# Surrogate-model predictions for known or invented materials (not calculations)

## amorphous La0.5Zr0.29Hf0.21O1.75
ML-r2SCAN with HSE06's shift results
remark: a learned potential made the glass; this method failed a lab check
refractive index at 633 nm: 2.094

## AlRu2Ce2 [Cmce, #64]
ML-r2SCAN meta-GGA results
product of resistivity and electron mean free path along the most favourable axis: 18.6 ×10⁻¹⁶ Ω m²

## CoEu2B6O12 [R-3, #148]
ML-r2SCAN+U results
elastic stiffness constant C44: 20.6 GPa

## Bi4Co6VAl4 [P4222, #93]
ML-r2SCAN meta-GGA results
reflectivity (633 nm): 51.0 %